Estimates, from a fitted model

For each compound: ML-estimated volume per atom [Å³]; ML-estimated Debye temperature [K]; ML-estimated bulk modulus [gigapascals]
P$\bar{1}$ C$_{6}$H$_{6}$FeNO$_{4.75}$Ti$_{0.25}$, 10.73 321 18.4
CeNi$_{5}$Sb, 14.80 316 131
Na3PO4, 12.43 481 55
Ba4TiPd3O12, 13.97 347 108
Al$_{5}$La$_{3}$Se$_{12}$, 25.7 245 46.4
Eu$_{2}$O$_{4}$Pb, 16.06 280 97
Co$_{3}$Pb$_{2}$Se$_{2}$, 18.34 199 67
H$_{2}$LiO$_{8}$P$_{2}$Sc, 11.02 527 55
O$_{6}$Rb$_{2}$TeTi, 14.51 419 90
ScB2C2, 9.22 827 129
K11Ru3C12N12O12, 17.89 235 19.8
RbSrAsS3, 28.4 203 22.7
Br$_{15}$Cs$_{6}$Tb$_{2}$Tm, 38.9 126 14.0
As$_{3}$H$_{2}$O$_{10}$V, 11.74 393 44.4
Mn2C7Se2O7, 17.29 251 22.4
Mn2PbO5, 11.87 384 122
P21/c NaPb2Cl5, 26.3 161 23.2
monoclinic Sm2SeCl4 (C2/c), 24.6 232 47.8
K$_{0.75}$Na$_{0.25}$PtF$_{6}$, 14.53 214 23.6
H$_{3}$O$_{3}$Sc, 8.86 519 52
Cr$_{3}$C$_{0.05}$Ge$_{0.95}$N, 11.45 461 186
Br$_{4}$Rb$_{2}$Sr, 39.4 142 15.7
Fe13C2, 10.77 403 163
CsZrPO5, 15.81 410 78